Surrogate-model predictions

| crystal | method | remark | result |
|---|---|---|---|
| monoclinic Cu$_{6}$Sn$_{5}$ (100) grown on tetragonal AgLaOS (102) | ML-predicted r2SCAN+rVV10 | this method failed a lab check: work of separation | work of separation (WoS) 1.02 J/m² |
| tetragonal YB$_{4}$ (001) grown on monoclinic InNbO$_{4}$ (010) | ML-predicted r2SCAN+rVV10 | this method failed a lab check: work of separation | work of separation (WoS) 2.77 J/m² |
| cubic SrTl (110) grown on cubic TiRu (100) | ML-predicted r2SCAN+rVV10 | - | work of separation (WoS) 2.54 J/m² |
| tetragonal Mo$_{5}$Ge$_{3}$ (100) grown on cubic ThN (100) | ML-predicted r2SCAN+rVV10 | - | work of separation (WoS) 2.64 J/m² |
| orthorhombic Rb$_{2}$S$_{3}$ (010) grown on cubic ZnS (100) | ML-predicted r2SCAN+rVV10 | - | work of separation (WoS) 0.78 J/m² |
| Im-3m Na(110) on F-43m InP(110) | ML-predicted r2SCAN+rVV10 | this method failed a lab check: work of separation | work of separation (WoS) 1.14 J/m² |
| orthorhombic K$_{2}$PtS$_{2}$ (001) grown on orthorhombic Gd$_{3}$GaO$_{6}$ (110) | ML-predicted r2SCAN+rVV10 | - | work of separation (WoS) 0.89 J/m² |
| cubic Fe (110) grown on tetragonal Mo$_{2}$B (001) | ML-predicted r2SCAN+rVV10 | - | work of separation (WoS) 5.16 J/m² |
| Be (0001) on top of Ni$_{2}$B (101) (CuAl2 type) | ML-predicted r2SCAN+rVV10 | this method has passed no lab check, and failed one on pairs that react | interfacial cleavage energy 4.23 J/m² |
| hexagonal Mo$_{2}$GaC (0001) grown on tetragonal LaSF (101) | ML-predicted r2SCAN+rVV10 | this method failed a lab check: work of separation | work of separation (WoS) 2.03 J/m² |
| hexagonal MoS$_{2}$ (0001) grown on hexagonal CuScO$_{2}$ (10$\bar{1}$0) | ML-predicted r2SCAN+rVV10 | - | work of separation (WoS) 0.41 J/m² |
| hexagonal V$_{2}$AlC (10$\bar{1}$0) grown on tetragonal Hf$_{2}$Si (101) | ML-predicted r2SCAN+rVV10 | - | work of separation (WoS) 2.55 J/m² |
| orthorhombic LaOS (201) grown on cubic LaP (100) | ML-predicted r2SCAN+rVV10 | - | work of separation (WoS) 1.2 J/m² |
| NiAl (110) on top of Sr-terminated SrSnO$_{3}$ (010) (orthorhombic perovskite type) | ML-predicted r2SCAN+rVV10 | this method failed a lab check: a work of adhesion's change between two substrates | interfacial cleavage energy 1.13 J/m² |
| orthorhombic SrRuO$_{3}$ (010) grown on cubic KZnF$_{3}$ (100) | ML-predicted r2SCAN+rVV10 | this method failed a lab check: work of separation | work of separation (WoS) 2.16 J/m² |
| cubic VH$_{2}$ (111) grown on rhombohedral RbTbS$_{2}$ (0001) | ML-predicted r2SCAN+rVV10 | this method failed a lab check: work of separation | work of separation (WoS) 0.23 J/m² |
| Os (0001) on top of Ti-terminated TiB$_{2}$ (0001) (aluminium diboride type) | ML-predicted r2SCAN+rVV10 | this method has passed no lab check, and failed one on pairs that react | interfacial cleavage energy 6.03 J/m² |
| hexagonal CuAlO$_{2}$ (10$\bar{1}$0) grown on tetragonal BaSrTi$_{2}$O$_{6}$ (110) [perovskite (100)] | ML-predicted r2SCAN+rVV10 | - | work of separation (WoS) 0.98 J/m² |
| rhombohedral RbTbS$_{2}$ (10$\bar{1}$4) grown on SnSe (010) [Cmcm] | ML-predicted r2SCAN+rVV10 | - | work of separation (WoS) 0.53 J/m² |
| hexagonal Pd$_{2}$Si (10$\bar{1}$0) grown on hexagonal Pt$_{2}$Ge (10$\bar{1}$1) | ML-predicted r2SCAN+rVV10 | - | work of separation (WoS) 3.09 J/m² |
| RuAl (110) on top of O-terminated PtCoO$_{2}$ (01$\bar{1}$1) (delafossite type) | ML-predicted r2SCAN+rVV10 | this method has passed no lab check, and failed one on pairs that react | interfacial cleavage energy 2.93 J/m² |
| rhombohedral Ni$_{3}$Se$_{2}$ (10$\bar{1}$1) grown on hexagonal Ti (0001) | ML-predicted r2SCAN+rVV10 | - | work of separation (WoS) 3.45 J/m² |
| Pm-3m PdCu3(100) on Pbcm TlF(100) | ML-predicted r2SCAN+rVV10 | this method failed a lab check: work of separation | work of separation (WoS) 1.06 J/m² |
| cubic Pd$_{3}$Sn (111) grown on orthorhombic SrCaSi (001) | ML-predicted r2SCAN+rVV10 | this method failed a lab check: work of separation | work of separation (WoS) 1.95 J/m² |
| tetragonal ZrH$_{2}$ (101) grown on orthorhombic Ta$_{3}$N$_{5}$ (001) | ML-predicted r2SCAN+rVV10 | this method failed a lab check: work of separation | work of separation (WoS) 1.78 J/m² |
| cubic Co$_{2}$FeGa (111) grown on trigonal BiPO$_{4}$ (0001) | ML-predicted r2SCAN+rVV10 | this method failed a lab check: work of separation | work of separation (WoS) 1.55 J/m² |
| trigonal HfS$_{2}$ (0001) grown on cubic SiC$_{2}$N$_{4}$ (111) | ML-predicted r2SCAN+rVV10 | - | work of separation (WoS) 0.57 J/m² |
| orthorhombic CaH$_{2}$ (001) grown on trigonal CaZn$_{2}$P$_{2}$ (0001) | ML-predicted r2SCAN+rVV10 | - | work of separation (WoS) 0.97 J/m² |
| rhombohedral NaHF$_{2}$ (11$\bar{2}$0) grown on rhombohedral Bi$_{2}$Te$_{3}$ (0001) | ML-predicted r2SCAN+rVV10 | - | work of separation (WoS) 0.22 J/m² |
| cubic Nb$_{3}$Ge (100) grown on cubic Rb$_{2}$TeCl$_{6}$ (100) | ML-predicted r2SCAN+rVV10 | this method failed a lab check: work of separation | work of separation (WoS) 0.65 J/m² |
| cubic RuAl(100)/cubic Rb₂PtCl₆(110) stack | ML-predicted r2SCAN+rVV10 | this method failed a lab check: work of separation | work of separation (WoS) 1.62 J/m² |
| P63/mmc C(0001) on Fm-3m HoTe(100) | ML-predicted r2SCAN+rVV10 | - | work of separation (WoS) 0.33 J/m² |